ML estimates for known or invented materials (not calculations).

With ML-r2SCAN with HSE06 band edges, we obtain for F_O in CdLa2O6Ti (space group P21/c, no. 14) (in the growth regime where the defect forms most readily) (remark: further charges may be stable) a defect formation energy with EF halfway between the VBM and CBM of 0.17 eV.